Neural-network predictions for known or invented materials

## amorphous Si63Sr22Pd15 oxide
ML-r²SCAN results
remark: a learned potential made the glass
estimated gap with tail states: 3.06 eV

## amorphous La72As28 oxide
ML-HSE06 results
remark: a learned potential made the glass
estimated gap with tail states: 4.90 eV

## amorphous Mg42Al38Cr20 oxynitride with 23% N
ML-r²SCAN results
remark: a learned potential made the glass
estimated gap with tail states: 2.44 eV

## AlGeON glass (20.5 at.% Al, 19.7 at.% Ge, 38.8 at.% O and 20.9 at.% N)
ML-HSE06 results
remark: a learned potential made the glass
estimated gap with tail states: 3.73 eV